Compound; Space group; System; Functional; Result
(010) CLaRu2Si surface; No. 63; -; ML-RPBE; adsorption energy of H by RPBE -0.51 eV
P (phosphorus); No. 53; (001) facet; an ML model of the study of adsorption in HSE06+D4 (starting from r²SCAN's structures); adsorption energy of O by HSE06+D4 1.31 eV